## triclinic Mg$_{4}$Zn$_{2}$Se$_{2}$S$_{3}$O (space group P$\bar{1}$)
ML-r2SCAN and r2SCAN+rVV10 results
refractive index n: 2.2

## SrGa2Si2Te8Se2 (space group Cccm)
ML-HSE06 results
refractive index n: 2.8

## cubic Hf$_{7}$SiO$_{16}$ (space group F$\bar{4}$3m)
ML-r2SCAN, of the electrons alone, at long wavelengths results
refractive index n: 2.1

## monoclinic K$_{2}$Sb$_{2}$S$_{6}$ (space group C2/m)
ML-HSE06 results
refractive index n: 2.4

## triclinic Rb$_{2}$LiCdW$_{2}$F$_{15}$ (space group P$\bar{1}$)
ML-HSE06, of the electrons alone, at long wavelengths results
refractive index n: 1.46

## orthorhombic Ti$_{2}$O(PO$_{4}$)$_{2}$ (space group Cmce)
ML-r²SCAN results
refractive index n: 2.0

## trigonal MgMn$_{2}$Be$_{2}$CuTe$_{6}$ (space group P3$_{2}$)
ML-r2SCAN+rVV10 and PBEsol+U results
refractive index n: 2.9

## tetragonal NaPdAsS$_{4}$ (space group P4$_{2}$/mnm)
ML-r2SCAN and r2SCAN+rVV10 results
refractive index n: 2.2

## trigonal K$_{2}$Li$_{5}$ZnFe$_{2}$F$_{14}$ (space group P3)
ML-HSE06 results
refractive index n: 1.45

## GeGaAlTe4 (space group P21)
ML-r2SCAN and r2SCAN+rVV10 results
refractive index n: 3.1

## tetragonal MgMnSn$_{2}$As$_{4}$ (space group I$\bar{4}$)
ML-r2SCAN and r2SCAN+rVV10 results
refractive index n: 3.4

## Pd(OH)2 (space group P-3m1)
ML-HSE06 results
refractive index n: 2.1